Rough figures, taken from calculations and perturbed at random

fluorite-type CaF₂ in Fm3̄m, #225, Naᵢ diffusion, q=+1
functional: approximate r2SCAN
migration barrier (in all three dimensions): 2.57 eV

4H-SiC, silicon divacancy (v_{Si}–v_{Si})
functional: approximate HSE06
remark: v_Si–v_Si(0) can rearrange into a lower defect; v_Si can rearrange into a lower defect
binding energy (positive if they attract) (v_Si(0) + v_Si(0) → v_Si–v_Si(0)): 0.41 eV

ZnTe in F-43m, Cl on Te's site next to a vacancy of Te
functional: approximate HSE06
remark: v_Te can rearrange into a lower defect
binding energy (positive if they attract) (Cl_Te(+1) + v_Te(+2) → Cl_Te–v_Te(+3)): -1 eV

α-GaN, defect pair of a missing nitrogen atom and a sulfur-on-nitrogen substitution (v_{N}–S_{N})
functional: approximate HSE06
remark: S_N–v_N(+4) may not be converged; at or just beyond a band edge in HSE06
transition level above valence band (+4/+2): -0.07 eV

monoclinic Ga₂O₃, defect pair of a zirconium-on-gallium substitution and a calcium-on-gallium substitution (Zr_{Ga}–Ca_{Ga})
functional: approximate HSE06
transition level above valence band (+1/0): 0.14 eV

diamond cubic Si in Fd-3m, In on Si's site next to interstitial Ni
functional: approximate HSE06
binding energy (positive if they attract) (Fermi level at the conduction band's bottom): 0.19 eV

quartz (SiO₂) in P3₂21, #154, defect pair of a missing silicon atom and a tin-on-silicon substitution (v_{Si}–Sn_{Si})
functional: approximate HSE06
remark: Sn_Si–v_Si(0) may not be converged; Sn_Si–v_Si can rearrange into a lower defect
binding energy (positive if they attract) (Sn_Si(0) + v_Si(0) → Sn_Si–v_Si(0)): 1.67 eV

cubic diamond (C), defect pair of a substitutional tin dopant and a substitutional nitrogen dopant (Sn_{C}–N_{C})
functional: approximate HSE06
binding energy (positive if they attract) (N_C(+1) + Sn_C(0) → N_C–Sn_C(+1)): 1.88 eV

HfO2 in Pca21, Sc on Hf's site next to Ti on Hf's site
functional: approximate HSE06
remark: the host may rearrange around Sc_Hf–Ti_Hf(+2); the host may rearrange around Sc_Hf(+1)
binding energy (positive if they attract) (Sc_Hf(+1) + Ti_Hf(+1) → Sc_Hf–Ti_Hf(+2)): -0.15 eV

ZrSiO4 in I41/amd, vacancy of O next to a vacancy of Si
functional: approximate HSE06
remark: the host may rearrange around v_O–v_Si(+1); v_O–v_Si can rearrange into a lower defect
transition level above valence band (+1/-2): 1.88 eV

cubic Sc2O3 in Ia-3, N on O's site next to N on O's site
functional: approximate HSE06
transition level above valence band (+3/+2): 1.96 eV

zinc-blende GaP, defect pair of a cadmium-on-gallium substitution and a cadmium-on-gallium substitution (Cd_{Ga}–Cd_{Ga})
functional: approximate HSE06
binding energy (positive if they attract) (Cd_Ga(-1) + Cd_Ga(-1) + h⁺ → Cd_Ga–Cd_Ga(-1)): -0.04 eV

zinc-blende AlAs in F-43m, Be on Al's site next to a vacancy of As
functional: approximate HSE06
binding energy (positive if they attract) (Be_Al(-1) + v_As(+1) → Be_Al–v_As(0)): 1.09 eV

anatase TiO₂, defect pair of a missing titanium atom and a niobium-on-titanium substitution (v_{Ti}–Nb_{Ti})
functional: approximate HSE06
remark: the host may rearrange around Nb_Ti–v_Ti(0); the host may rearrange around v_Ti(0)
binding energy (positive if they attract) (between neutral defects): 2.06 eV

orthorhombic Si₂N₂O in Cmc2₁, #36, Pᵢ diffusion, q=-1
functional: approximate r2SCAN
migration barrier (along [0 0 1]): 1.38 eV

rock-salt TiC in Fm3̄m, #225, boron–vacancy pair moving on the carbon sublattice
functional: approximate r2SCAN
migration barrier (in all three dimensions): 1.68 eV

alpha-Al2O3 in R-3c, C on O's site next to Y on Al's site
functional: approximate HSE06
remark: C_O–Y_Al(+6) may not be converged; C_O–Y_Al(+4) may not be converged; the host may rearrange around C_O–Y_Al(+4); the host may rearrange around C_O–Y_Al(+6)
transition level above valence band (+6/+4): 0.77 eV

InGaZnO₄ in P2/m, #10, defect pair of an oxygen interstitial and interstitial hydrogen (Oᵢ–Hᵢ), ordered alloy
functional: approximate HSE06
binding energy (positive if they attract) (H_i(+1) + O_i(-2) → H_i–O_i(-1)): 1.64 eV

monoclinic ZrO₂ in P2₁/c, #14, defect pair of a carbon-on-oxygen substitution and a carbon-on-oxygen substitution (C_{O}–C_{O})
functional: approximate HSE06
remark: a level of C_O–C_O may be missing
binding energy (positive if they attract) (C_O(+1) + C_O(+1) → C_O–C_O(+2)): 6.55 eV

HfZrO4 in Pc, Al on Hf's site next to Mg on Hf's site, an ordered alloy
functional: approximate HSE06
remark: the host may rearrange around Al_Hf–Mg_Hf(0); the host may rearrange around Al_Hf–Mg_Hf(-1)
transition level above valence band (0/-1): 1.31 eV

beta-Si₃N₄ in P6₃/m, #176, defect pair of a carbon-on-nitrogen substitution and an aluminum-on-silicon substitution (C_{N}–Al_{Si})
functional: approximate HSE06
transition level above valence band (-1/-2): 3.43 eV

bixbyite Y₂O₃ in Ia3̄, #206, Caᵢ diffusion, q=+2
functional: approximate HSE06
migration barrier (in all three dimensions): 1.87 eV

zircon-type HfSiO₄ in I4₁/amd, #141, Clᵢ diffusion, q=+1
functional: approximate r2SCAN
remark: The lowest form's or the saddle's largest moves, in the smaller cell and then in HSE06, add up to over 0.8 Å, so HSE06's value is less sure
migration barrier (along [0 0 1]): 0.25 eV

MgO in Fm3̄m, #225, defect pair of a titanium-on-magnesium substitution and a fluorine-on-oxygen substitution (Ti_{Mg}–F_{O})
functional: approximate HSE06
binding energy (positive if they attract) (F_O(+1) + Ti_Mg(+1) → F_O–Ti_Mg(+2)): -0.67 eV